These calculated values have been blurred a little, so none is exact

bulk hexagonal BN, 1NN complex of the Si_B substitutional defect with the Mg_B substitutional defect by approximate HSE06 -> binding energy for E_F pinned at mid-gap 1.82 eV
HfZrO4 in Pc, Sr_Hf-Y_Hf pair, an ordered alloy by approximate HSE06 (remark: the host may rearrange around Sr_Hf–Y_Hf(+1); the host may rearrange around Sr_Hf(+1)) -> complex binding energy, Sr_Hf(+1) + Y_Hf(0) → Sr_Hf–Y_Hf(+1) 0.67 eV